| Compound | Symmetry | System | Theory | Result |
|---|---|---|---|---|
| AlTe3Y | No. 40 | - | ML-r2SCAN+rVV10 | isotropic average of the lattice thermal conductivity tensor at 300 K without isotopic disorder (phonon Boltzmann equation, r2SCAN meta-GGA) 1.99 W/(m·K) |
| ZnCl2 | Ibam | at 300 K | ML-r2SCAN+rVV10 | κ_lat without phonon-isotope scattering 1.47 W/(m·K) |
| Y3NbO7 | I213 | at 300 K | ML-r2SCAN+U | κ_lat without phonon-isotope scattering 1.95 W/(m·K) |
| GeN2OSi | No. 148 | T = 300 K | ML-r2SCAN meta-GGA | κ_lat without phonon-isotope scattering 47 W/(m·K) |
| Ca3Se2Te | No. 59 | T = 300 K | ML-r2SCAN+rVV10 | κ_lat without phonon-isotope scattering 6.4 W/(m·K) |
| KMo2N12NbSi6 | No. 155 | - | ML-r2SCAN meta-GGA | isotropic average of the lattice thermal conductivity tensor at 300 K without isotopic disorder (phonon Boltzmann equation, r2SCAN meta-GGA) 73 W/(m·K) |
| MnZr4(PO4)6 | R-3 | at 300 K | ML-r2SCAN meta-GGA | κ_lat without phonon-isotope scattering 1.36 W/(m·K) |
| BeCs2GeSe4 | No. 15 | - | ML-r2SCAN+rVV10 | isotropic average of the lattice thermal conductivity tensor at 300 K without isotopic disorder (phonon Boltzmann equation, r2SCAN meta-GGA) 0.55 W/(m·K) |
| BeFe2S4 | No. 82 | temperature: 300 | ML-r2SCAN+rVV10 | isotropic average of the lattice thermal conductivity tensor at 300 K without isotopic disorder (phonon Boltzmann equation, r2SCAN meta-GGA) 15.9 W/(m·K) |
| ordered ZnSn0.5Si0.5P2 | No. 82 | temperature: 300 | ML-r2SCAN+rVV10 | isotropic average of the lattice thermal conductivity tensor at 300 K without isotopic disorder (phonon Boltzmann equation, r2SCAN meta-GGA) 29.9 W/(m·K) |
| FeMn2O6Ru | No. 146 | T = 300 K | ML-r2SCAN+U | κ_lat without phonon-isotope scattering 6.8 W/(m·K) |
| Cl9Fe2Rb3 | No. 194 | T = 300 K | ML-r2SCAN+U+rVV10 | κ_lat without phonon-isotope scattering 0.54 W/(m·K) |
| AsGaGeS | No. 187 | - | ML-r2SCAN+rVV10 | isotropic average of the lattice thermal conductivity tensor at 300 K without isotopic disorder (phonon Boltzmann equation, r2SCAN meta-GGA) 26.7 W/(m·K) |
| CuInMg2Te4 | No. 31 | - | ML-r2SCAN+rVV10 | isotropic average of the lattice thermal conductivity tensor at 300 K without isotopic disorder (phonon Boltzmann equation, r2SCAN meta-GGA) 5.5 W/(m·K) |
| Zr3O3N2 | Cmcm | - | ML-r2SCAN meta-GGA | isotropic average of the lattice thermal conductivity tensor at 300 K without isotopic disorder (phonon Boltzmann equation, r2SCAN meta-GGA) 14.3 W/(m·K) |
| AgAu3O8Sc4 | No. 166 | temperature: 300 | ML-r2SCAN meta-GGA | isotropic average of the lattice thermal conductivity tensor at 300 K without isotopic disorder (phonon Boltzmann equation, r2SCAN meta-GGA) 10.8 W/(m·K) |